These notes report only estimates from a machine-learned model of what the named methods would give, not calculations or measurements. Some random noise has been added.

Q: What is the ML-r2SCAN meta-GGA bulk-to-interface transfer energy (dopant energy at the best interface site minus that in the semiconductor) for the Mo_i defect at the SiGe(100) face beneath a layer of Er (hcp) (remark: an idealized interface)? A: -1.6 eV.
The segregation energy (dopant energy at the best interface site minus that inside the semiconductor) that ML-r2SCAN meta-GGA assigns to N at a site normally held by Si at the junction of ScPd2Ga and Si(100) (remark: an idealized interface) is -2.61 eV.
The dopant segregation energy (best interface site relative to the semiconductor interior, negative if the interface is preferred) that ML-r2SCAN meta-GGA assigns to an interface between Ca5Ge3 and Ge(100) containing the Mn interstitial (remark: an idealized interface) is -1.32 eV.
Next is an interface between VN (rock salt) and Si(110) containing C on the Si sublattice (remark: an idealized interface), where ML-r2SCAN meta-GGA puts the segregation energy (final minus initial energy as the dopant leaves the semiconductor interior for the best interface site) at -0.4 eV.
The ML-r2SCAN meta-GGA number for the dopant segregation energy of one Se atom in place of a host Ge atom at the boundary between Ge(111) and a film of Ru (remark: an idealized interface) is about -2.46 eV.
With exchange and correlation described by ML-r2SCAN meta-GGA, the segregation energy per dopant atom for one P atom in place of a host Si atom at the boundary between Si(111) and a film of V3Sn (remark: an idealized interface) is about -1.2 eV.
If ML-r2SCAN meta-GGA is used for a substitutional As atom at an interface site in the Zr2Si/Ge(100) stack (remark: an idealized interface), the resulting dopant segregation energy is -1.47 eV.
Note that the ML-r2SCAN meta-GGA dopant segregation energy (positive if the dopant prefers the semiconductor interior to every interface site) for interstitial H at the interface of V3Si (A15) on SiGe(110) (remark: an idealized interface) is -1.3 eV.
For the dopant segregation energy of the Co_i defect at the buried interface of WNi4-covered Ge(111) (remark: an idealized interface), ML-r2SCAN meta-GGA yields about -1.7 eV.
